Rough figures, taken from calculations and perturbed at random

| Crystal | Space group | Case | Functional | Remark | Result |
|---|---|---|---|---|---|
| zinc-blende ZnSe | F-43m | nearest-neighbor pair of a H_i interstitial and In on the Zn site | approximate HSE06 | - | binding energy (Fermi level at the conduction band's bottom) 0.75 eV |
| monoclinic ZrO2 | - | Ga_Zr-Ti_Zr complex | approximate HSE06 | the host may rearrange around Ga_Zr–Ti_Zr(+1); the host may rearrange around Ga_Zr(+1) | energy gain upon Ga_Zr(+1) + Ti_Zr(0) → Ga_Zr–Ti_Zr(+1) 0.38 eV |
| bixbyite In2O3 | Ia-3 | complex of Ti on the In sublattice and a single Mg atom replacing In at nearest-neighbour separation | approximate HSE06 | - | E(+1/0) − E_VBM 0.36 eV |
| monoclinic HfO2 | - | nearest-neighbor pair of indium in place of one hafnium atom and an indium atom occupying a hafnium site | approximate HSE06 | - | transition level above valence band (0/-2) 1.3 eV |
| zinc-blende InP | F-43m | N replacing a P atom beside a N atom occupying a P site | approximate HSE06 | - | charge-neutral pair binding energy -0.64 eV |
| LaAlO3 | - | Zr atom at an interstitial site in the +2 charge state, rhombohedral, unpaired electrons: 2 | approximate r2SCAN | In HSE06 the form with 0 unpaired electrons is 0.20 eV lower, and its own barrier is 2.22 eV | migration barrier (in all three dimensions) 1.81 eV |
| Y2O3 | Ia-3 | diffusing Pd interstitials, q = +2, bixbyite, unpaired electrons: 2 | approximate r2SCAN | If the spin changes on the way, to 0 unpaired electrons, the barrier in r2SCAN could be as low as 1.27 eV; If the spin changes on the way, to 0 unpaired electrons, the barrier in HSE06 could be as low as 1.28 eV | kinetic barrier to long-range diffusion (in all three dimensions) 1.98 eV |
| beta-Ga2O3 | - | Fe occupying one Ga site and one C atom in place of a host O atom on neighbouring sites | approximate HSE06 | the host may rearrange around C_O–Fe_Ga(+5); C_O–Fe_Ga(+5) may not be converged | +5/+3 level below the conduction band minimum 2.19 eV |
| 4H-SiC | P63mc | nearest-neighbor pair of a F_i interstitial and the Si vacancy | approximate HSE06 | v_Si–F_i can rearrange into a lower defect | transition level for -2/-3 relative to the VBM 2.66 eV |
| wurtzite AlN | - | O on N's site next to interstitial H | approximate HSE06 | - | binding energy (positive if they attract) (between neutral defects) 3.94 eV |
| HfSiO4 | I41/amd | nearest-neighbor pair of Si substituting for Hf and N substituting for O | approximate HSE06 | - | 0/-1 charge-state transition energy above the VBM 2.4 eV |
| wurtzite GaN | - | C_Ga substitution next to a V_N vacancy | approximate HSE06 | C_Ga–v_N can rearrange into a lower defect | pair binding energy (C_Ga(+1) + v_N(+3) → C_Ga–v_N(+4)) 1.24 eV |
| β-Si3N4 | P63/m | P occupying one Si site as a nearest neighbour of the B_Si substitutional defect | approximate HSE06 | - | association energy for B_Si(-1) + P_Si(+1) → B_Si–P_Si(0) 0.72 eV |
| α-quartz SiO2 | - | N_O substitutional defect immediately neighbouring a single Hf atom replacing Si | approximate HSE06 | the host may rearrange around Hf_Si–N_O(+4); Hf_Si–N_O(+4) may not be converged; Hf_Si–N_O(+3) may not be converged | E(+4/+3) − E_VBM -0.02 eV |
| θ-Al2O3 | - | N on the O sublattice directly beside one Hf atom in place of a host Al atom | approximate HSE06 | - | charge-conserving binding energy for Hf_Al(+1) + N_O(0) → Hf_Al–N_O(+1) -0.46 eV |
| AlAs | F-43m | interstitial Br diffusion, zinc-blende, charge +1 | approximate HSE06 | - | migration enthalpy (in all three dimensions) 1.04 eV |
| TaN | P-6m2 | Au on Ta moving with a neighbouring V_Ta, WC-type | approximate r2SCAN | - | activation energy for migration (within the (0 0 1) plane) 2.8 eV |
| silicon | - | one Se atom in place of a host Si atom adjacent to one B atom in place of a host Si atom | approximate HSE06 | - | energy gain upon B_Si(-1) + Se_Si(+1) → B_Si–Se_Si(0) 0.07 eV |
| BeO | P63mc | Zr_i with charge +2, wurtzite | approximate r2SCAN | If the spin changes on the way, to 2 unpaired electrons, the barrier in r2SCAN could be as low as 1.98 eV | hopping barrier for long-range diffusion (within the (0 0 1) plane) 2.08 eV |
| HfZrO4 | Pc | complex of Ga replacing a Hf atom and a Ti atom occupying a Hf site, an ordered alloy | approximate HSE06 | the host may rearrange around Ga_Hf–Ti_Hf(+1) | +1/0 charge-state transition energy above the VBM 0.62 eV |
| Pt | - | H on interstitial sites, fcc | approximate r2SCAN | - | migration barrier (in all three dimensions) 0.56 eV |
| crystalline InGaZnO4, with Ga and Zn ordered in rows | - | W on the In sublattice with Hf occupying one In site as its nearest neighbour | approximate HSE06 | Hf_In–W_In(+4) may not be converged | location of ε(+4/+3) above the valence band edge 1.35 eV |
| wurtzite ZnO | P63mc | nearest-neighbor pair of Li on the Zn site and Cl replacing an O atom | approximate HSE06 | Li_Zn probably holds its hole too weakly here | energy gain upon Cl_O(+1) + Li_Zn(-1) → Cl_O–Li_Zn(0) 1.12 eV |
| La2O3 | P-3m1 | Zn atom at an interstitial site in charge state 0, hexagonal | approximate r2SCAN | - | migration barrier (within the (0 0 1) plane) 1.11 eV |